Estimated by a model fitted to DFT

AlInP2(100) [zincblende (110)]/lithium cyanamide (101) by ML-r2SCAN+rVV10 -> ideal work of separation 0.5 J/m²
P63/mmc Nb2AlC(0001) on Pnma ZrGe(001) by ML-r2SCAN+rVV10 -> ideal work of separation 3.91 J/m²